Estimated by a model fitted to DFT

P63/mmc Ta4AlC3(0001) on P21/c Co2Al9(101) / ML-r2SCAN+rVV10 / interface separation energy: 4.3 J/m²
film of Y2BiO2 (103) [I4/mmm] on Hf3Te2 (001) [I4/mmm] / ML-r2SCAN+rVV10 / interface separation energy: 0.4 J/m²
film of La10Si8O3 (10-10) [P6/mmm] on PtCoO2 (0001) [R-3m] / ML-r2SCAN+rVV10 / interface separation energy: 4.9 J/m²
film of KLaO2 (10-14) [R-3m] on BaCl2 (001) [Pnma] / ML-r2SCAN+rVV10 / interface separation energy: 0.6 J/m²
film of Rh (111) [Fm-3m] on Ni3Se2 (01-12) [R32] / ML-r2SCAN+rVV10 / interface separation energy: 2.2 J/m²
film of La (111) [Fm-3m] on Al2TiO5 (011) [Cmcm] / ML-r2SCAN+rVV10 (remark: this method failed a lab check: work of separation) / interface separation energy: 1.4 J/m²
NiAl(110) on SrVO3(110) (cubic perovskite structure) / ML-r2SCAN+rVV10 (remark: this method has passed no lab check, and failed one on pairs that react) / work of interfacial separation per unit area: 1 J/m²
film of YPd3 (100) [Pm-3m] on AgLaOS (102) [P4/nmm] / ML-r2SCAN+rVV10 (remark: this method failed a lab check: work of separation) / interface separation energy: 1.8 J/m²
film of Re (0001) [P6_3/mmc] on BaGeF6 (11-20) [R-3m] / ML-r2SCAN+rVV10 (remark: this method failed a lab check: work of separation) / interface separation energy: 0.6 J/m²
film of NbN (10-11) [P-6m2] on Pt2Si (100) [I4/mmm] / ML-r2SCAN+rVV10 / interface separation energy: 3.5 J/m²
film of MgBr2 (0001) [P-3m1] on KI (110) [Fm-3m] / ML-r2SCAN+rVV10 / interface separation energy: 0.2 J/m²
film of SiO2 (001) [I-42d] on CdBr2 (0001) [P6_3mc] / ML-r2SCAN+rVV10 / interface separation energy: 0.5 J/m²
film of Ca (111) [Fm-3m] on NiAl (110) [Pm-3m] / ML-r2SCAN+rVV10 / interface separation energy: 2 J/m²
film of Nb2C (011) [Pnma] on YGe3 (001) [Cmcm] / ML-r2SCAN+rVV10 / interface separation energy: 2.6 J/m²
film of MgSiN2 (010) [Pna2_1] on GaF3 (01-12) [R-3c] / ML-r2SCAN+rVV10 / interface separation energy: 2 J/m²
Im-3m Cs(111) on Pm-3m SmRh(111) / ML-r2SCAN+rVV10 / interface separation energy: 0.9 J/m²